Ba₅Li₃TaBe₃N₈ (R3̄, #148)
functional: ML-HSE06
estimated band gap: 2.73 eV

Sc₂Te₃ (scandium(III) telluride) (Immm, #71)
functional: ML-HSE06+D3
estimated band gap: 0.51 eV

Ba₅P₅I₃ (P2/c, #13)
functional: ML-HSE06
estimated band gap: 1.39 eV

Na₈Au₂Te₅Br₂F₂₈ (P1̄, #2)
functional: ML-HSE06
estimated band gap: 3.41 eV

P₂O₅ (phosphorus pentoxide) (Pnma, #62)
functional: ML-HSE06
estimated band gap: 7.48 eV

HfSi₂O₆ (P3₂, #145)
functional: ML-G0W0 with spin-orbit coupling
estimated band gap: 8.62 eV

BiSiTe2 (R-3m)
functional: ML-HSE06
estimated band gap: 0.00 eV

AgAlW₂O₈ (C2/m, #12)
functional: ML-HSE06
estimated band gap: 4.53 eV